At the ML-r2SCAN with HSE06 band edges level, C on O's site in AgAlHf2O6 (space group C2/c) (remark: further charges may be stable) shows a (0/1-) charge transition level above the VBM of 2.16 eV. At the ML-DFT-r2SCAN level, monoclinic Nb1 Ni1 Zr4 (space group C2) shows a predicted band gap of 0.00 eV. At the ML-DFT-r2SCAN level, a (112)-oriented tetragonal Mg3 Y4 surface (space group I4/mmm) shows a surface energy of 1.01 J/m2. At the ML-DFT-r2SCAN level, trigonal Fr1 Lu1 O8 Se2 (space group P-3) shows an electron effective mass m* of 0.59 m₀. At the ML-DFT-r2SCAN level, BaNa2LaSi2 (space group Cmcm) shows an orientation-averaged linear expansion coefficient α(300 K) of 20.3 ppm/°C. According to ML-HSE06 with spin–orbit coupling, the interface of InAs₁₋ₓPₓ (x = 0.25) with AlₓGa₁₋ₓSb (x = 0.375), coherently strained to (001)-oriented GaSb (remark: this method failed a lab check) has a band offset VBM(InAs₀.₇₅P₀.₂₅) − VBM(Al₀.₃₇₅Ga₀.₆₂₅Sb) of -0.48 eV. According to ML-DFT-r2SCAN, the (10-11) surface of Sr2Au6Ga3 (space group R-3c) has a surface energy of 0.78 J/m2. At the ML-r2SCAN+rVV10 with HSE06 band edges level, 1L-PdSe₂ in contact with Ti(0001) (remark: this method failed a lab check) shows an electron Schottky barrier of 1.20 eV.